Machine-learning estimates, not calculations

crystal & symmetry & case & theory & result \\
\hline
hafnon, HfSiO4 & - & Cu interstitial, q = 0 & ML-predicted HSE06 & kinetic barrier to long-range diffusion 0.23 eV \\
ZnO & P63mc & vanadium migration by the interstitial mechanism, wurtzite, charge +4 & estimated r²SCAN & migration barrier 1.38 eV \\
ZrO2 & P21/c & migration of interstitial silicon, monoclinic, charge 0 & ML-predicted HSE06 & migration barrier 2.2 eV \\
HfO2 & P21/c & interstitial iron diffusion, monoclinic, charge +2 & estimated r2SCAN & energy barrier for diffusion (excluding formation) 3.46 eV \\
Si & - & Mg atom at an interstitial site, q = 0, diamond-cubic & surrogate r2SCAN & migration barrier 1.2 eV \\
ZnSe & - & -1 state of Br(i), zinc-blende & ML-estimated r2SCAN & activation energy for migration 0.94 eV \\
ZnTe & F-43m & Ga migration by the interstitial mechanism, zinc-blende, charge +1 & ML-estimated r2SCAN & activation energy for migration 1.02 eV \\
GaP & F-43m & interstitial As diffusion, zinc-blende, charge 0 & estimated r2SCAN & rate-limiting migration barrier 0.57 eV \\
CaF2 & - & Sb on Ca moving with a neighbouring V_Ca [+1], fluorite-type & ML-r2SCAN & long-range migration barrier 2.76 eV \\
bcc Mo & - & H on the Mo site paired with a Mo vacancy & ML-predicted r2SCAN & kinetic barrier to long-range diffusion 0.95 eV \\
zinc-blende GaSb & - & Y_int in the +1 charge state & ML-predicted r2SCAN & migration barrier 1.38 eV \\
wurtzite GaN & - & Fe on the Ga site paired with a Ga vacancy with charge -4 & surrogate r2SCAN & activation energy for migration 2.01 eV \\
SiC & F-43m & interstitial As atoms in the 0 charge state, 3C & ML-estimated r2SCAN & migration barrier 1.75 eV \\
WC-type TaN & - & Mo_N–V_N complex & ML-predicted r2SCAN & migration barrier 4.85 eV \\
Al2O3 & R-3c & -2 state of Se_O bound to a nearest-neighbour O vacancy, corundum & ML-HSE06 & migration barrier 5.42 eV \\
BAs & - & mobile interstitial Pt in the +2 charge state, zinc-blende & ML-r2SCAN & long-range migration barrier 1.73 eV \\
bulk hexagonal BN & - & Pd(i)^+1 & estimated r2SCAN & migration barrier 0.2 eV \\
bixbyite Y2O3 & - & Cl(O) diffusing via V(O), q = +3 & estimated HSE06 & migration barrier 1.8 eV \\
Ge & Fd-3m & Ni_i(+2), diamond-cubic & ML-estimated HSE06 & migration barrier 0.5 eV \\
AlAs & F-43m & Se on the As site paired with a As vacancy in charge state -2, zinc-blende & estimated r2SCAN & migration enthalpy 2.96 eV \\
La2O3 & P-3m1 & Cu atom at an interstitial site [0], hexagonal & ML-predicted HSE06 & migration energy 0.48 eV \\
SnO & P4/nmm & Hf_int with charge +4, tetragonal & ML-predicted HSE06 & diffusion barrier 1.25 eV \\
rhombohedral LiTaO3 & - & interstitially diffusing Pt in charge state 0 & ML-estimated r2SCAN & long-range migration barrier 1.24 eV \\
anatase TiO2 & - & Pd interstitial in charge state +4 & ML-predicted HSE06 & migration barrier 1.67 eV \\
Pt & Fm-3m & vacancy-mediated Ag diffusion, fcc, on Pt's site, paired with a vacancy of Pt & ML-r2SCAN & energy barrier for diffusion (excluding formation) 1.48 eV \\
wurtzite BeO & - & -1 state of the P_O-V_O pair & ML-HSE06 & migration barrier 5.49 eV \\
β-Si3N4 & - & 0 state of C_int & ML-HSE06 & kinetic barrier to long-range diffusion 1.16 eV \\
Ga2O3 & - & interstitial Pd atoms [0], β-phase & ML-estimated r2SCAN & long-range migration barrier 0.31 eV \\
NiSi2 & Fm-3m & Ti_Si + V_Si complex, fluorite-type & surrogate r2SCAN & migration barrier 1.89 eV \\
YOF & R-3m & interstitial C atoms carrying total charge 0, rhombohedral & surrogate r2SCAN & long-range migration barrier 1.61 eV \\
α-quartz SiO2 & - & interstitial H atoms [+1] & ML-r2SCAN & activation energy for migration 0.51 eV \\
GeO2 & P42/mnm & Cr on interstitial sites with charge +3, rutile & surrogate HSE06 & hopping barrier for long-range diffusion 1.78 eV \\